Machine-learning estimates, not calculations

* diamond cubic Si, Te_Si substitution paired with interstitial sodium: surrogate HSE06 stabilization energy of the pair in Te_Si(0) + Na_i(+1) → Te_Si–Na_i(+1) 0.41 eV
* wurtzite GaN (space group P63mc), nearest-neighbor pair of a Ni_i interstitial and a Si_N substitution: ML-HSE06 energy lowering upon pairing, Si_N(+1) + Ni_i(+2) → Si_N–Ni_i(+3) 0.15 eV
* α-Al2O3, single F atom replacing O and an interstitial Cl atom side by side: ML-predicted HSE06 charge-conserving binding energy for F_O(-1) + Cl_i(-1) → F_O–Cl_i(-2) 1.15 eV
* 4H-SiC, P on the Si sublattice adjacent to Mg substituting for C: surrogate HSE06 (remark: shallow levels aren't counted) energy of the 0/-1 transition above the valence band top 1.55 eV
* In2O3 (space group Ia-3), mobile interstitial H carrying total charge -1, bixbyite: ML-estimated HSE06 energy barrier for diffusion (excluding formation) 1.4 eV
* ferroelectric orthorhombic HfO2, single Lu atom replacing Hf directly beside a single Ni interstitial: ML-predicted HSE06 (remark: shallow levels aren't counted) charge transition level (+3/+2) below the conduction band minimum 5.02 eV
* α-quartz SiO2 (space group P3221), Sc on the Si sublattice in the first coordination shell of the Hf_Si substitutional defect: ML-predicted HSE06 binding energy (positive if they attract) (Fermi level at the valence band's top) 0.67 eV
* wurtzite ZnO, Be_Zn-Li_Zn complex: ML-HSE06 binding energy for all-neutral constituents 0.52 eV
* Ga2O3 (space group C2/m), Sr(Ga) diffusing via V(Ga) in charge state -4, β-phase: ML-predicted r2SCAN migration barrier 2.39 eV